Estimates, from a fitted model

Columns: ML-estimated energy gap [eV]; ML-estimated hardness [GPa]; ML-estimated volume per atom [Å³]
Cs$_{2}$Cd$_{0.96}$Mn$_{0.04}$Cl$_{4}$ 4.50 0.58 33.7
Cr$_{0.3}$Nd$_{1.7}$O$_{3}$ 3.09 8.3 14.37
BaNb$_{2}$N$_{2}$O$_{11}$ 3.19 2.62 13.87
CsBi(SeO$_{4}$)$_{2}$ 3.49 2.37 16.88
FeZn$_{2}$InS$_{4}$ (I$\bar{4}$2m) 2.01 2.91 21.3
CeCa$_{2}$H$_{7}$ (P4$_{1}$2$_{1}$2) 2.31 3.83 11.96
Ca$_{1.6}$Sr$_{0.4}$MgP$_{2}$O$_{6}$ 6.14 6.3 13.10
AlN0.84As0.16 4.17 13.7 11.97